# Approximate values from a learned model for real and hypothetical materials

When a dilute Ge solute in Ir [Fm-3m, #225] is calculated with ML-r2SCAN, the heat of solution from its element is 0.46 eV.
We ran ML-r2SCAN on Sn2OH6 [Fm-3m] and found that its bulk modulus is 23.6 GPa.
When Os(0001) on V2C(111) (ζ-Fe2N structure) is calculated with ML-r2SCAN+rVV10 (remark: this method failed a lab check), the work of separation is 4.48 J/m².
When Al4ZnBiSb5 [Cm] is calculated with ML-r2SCAN+rVV10, the bulk modulus is 51.4 GPa.